Estimated by a model fitted to DFT

GaSb (F-43m), migration of interstitial Ni, zinc-blende, charge +1 | ML-predicted r2SCAN | hopping barrier for long-range diffusion: 0.27 eV
zinc-blende InP, As_In-Mn_i complex | surrogate HSE06 (remark: shallow levels aren't counted) | E_C − ε(+2/+1): 0.97 eV
SiC, vacancy-assisted Zr on C sites (with V_C) carrying total charge +2, 3C | surrogate r2SCAN | energy barrier for diffusion (excluding formation): 5.96 eV
bixbyite In2O3, interstitial Mo with charge +4 | ML-estimated r2SCAN | migration barrier: 1.69 eV
wurtzite AlN, Mn_Al-Y_Al complex | estimated HSE06 (remark: shallow levels aren't counted) | transition level above valence band (+1/0): 1.33 eV
silicon, Be_Si with a neighbouring V_Si, q = +2 | ML-r2SCAN | kinetic barrier to long-range diffusion: 1.47 eV
monoclinic ZrO2 (P21/c), aluminum on the zirconium site next to silicon substituting for zirconium | surrogate HSE06 (remark: shallow levels aren't counted) | ε(+2/+1) above the valence band maximum: 0.43 eV
β-Si3N4, complex of the Mn-on-Si substitution and Al occupying one Si site at nearest-neighbour separation | ML-HSE06 | binding energy (positive if they attract) (Al_Si(0) + Mn_Si(+1) → Al_Si–Mn_Si(+1)): 0.23 eV